Surrogate-model predictions

tetragonal ZrSiS(001)/NaCl-type ErAs(100) by ML-r²SCAN+rVV10 -> interface separation energy 0.71 J/m2
Im-3m Ta(100) on R3m GeTe(11-20) by ML-r²SCAN+rVV10 (remark: this method failed a lab check: work of separation) -> interface separation energy 3.25 J/m2
cubic ScSe(100)/tetragonal Ba$_2$SnO$_4$(001) by ML-r²SCAN+rVV10 (remark: this method failed a lab check: work of separation) -> interface separation energy 0.7 J/m2
P6/mmm YGa2(0001) on P63/mmc ScTe(10-13) by ML-r²SCAN+rVV10 -> interface separation energy 1.92 J/m2
Fm-3m Ag(111) on P63/mmc Zn(0001) by ML-r²SCAN+rVV10 -> interface separation energy 1.68 J/m2
tetragonal Zr$_3$Si(100)/B2 TbMg(110) by ML-r²SCAN+rVV10 -> interface separation energy 2.23 J/m2
orthorhombic Rb$_2$S$_5$(001)/cubic RbBr(100) by ML-r²SCAN+rVV10 -> interface separation energy 0.26 J/m2
orthorhombic CaCl$_2$(100)/defect chalcopyrite ZnIn$_2$Te$_4$(001) by ML-r²SCAN+rVV10 -> interface separation energy 0.2 J/m2
R-3m RbErO2(0001) on 4H SiC(10-10) by ML-r²SCAN+rVV10 -> interface separation energy 0.53 J/m2
hexagonal WC(11$\bar{2}$0)/hexagonal MoN(10$\bar{1}$1) by ML-r²SCAN+rVV10 -> interface separation energy 4.62 J/m2
Pm-3m CsAu(110) on R-3c NdAlO3(11-20) by ML-r²SCAN+rVV10 -> interface separation energy 0.56 J/m2
tetragonal Ta$_2$Si(211)/bcc Mo(110) by ML-r²SCAN+rVV10 -> interface separation energy 5.48 J/m2
cubic CsH(100)/tetragonal BaMoO$_4$(001) by ML-r²SCAN+rVV10 -> interface separation energy 0.34 J/m2
Be(0001)/CdF$_2$(111) stack by ML-r²SCAN+rVV10 (remark: this method failed a lab check: a work of adhesion's change between two substrates) -> work of interfacial separation per unit area 0.8 J/m2
rhombohedral KYS$_2$(10$\bar{1}$4)/tetragonal Ga$_2$AsP(100) [zincblende (110)] by ML-r²SCAN+rVV10 -> interface separation energy 0.67 J/m2
perovskite GdScO$_3$(110)/tetragonal BaCu$_2$O$_2$(100) by ML-r²SCAN+rVV10 -> interface separation energy 1.52 J/m2
tetragonal Si$_3$Ge(112) [diamond structure (110)]/hexagonal GaN(11$\bar{2}$0) by ML-r²SCAN+rVV10 -> interface separation energy 2.38 J/m2
Os(0001)/WO$_3$($\bar{1}$01) stack by ML-r²SCAN+rVV10 (remark: this method failed a lab check: a work of adhesion's change between two substrates) -> work of interfacial separation per unit area 0.92 J/m2
β-TeO3(0001)/rhombohedral LiCoO2(0001) junction by ML-r²SCAN+rVV10 -> interface separation energy 2.18 J/m2
hcp Os(0001)/cubic ZnAl$_2$O$_4$(111) by ML-r²SCAN+rVV10 (remark: this method failed a lab check: work of separation) -> interface separation energy 2.93 J/m2
I4/mmm Gd2BiO2(001) on Pnma Ir2Si(001) by ML-r²SCAN+rVV10 -> interface separation energy 3.31 J/m2
P63/mmc Ti2AlC(0001) on P4/mbm Hf3Ge2(111) by ML-r²SCAN+rVV10 -> interface separation energy 3.58 J/m2
cubic CrN(100)/monoclinic Li$_3$TaO$_4$(001) by ML-r²SCAN+rVV10 -> interface separation energy 3.03 J/m2
MoSi2-type TaNi$_2$(112)/zircon-type TbVO$_4$(110) by ML-r²SCAN+rVV10 (remark: this method failed a lab check: work of separation) -> interface separation energy 2.05 J/m2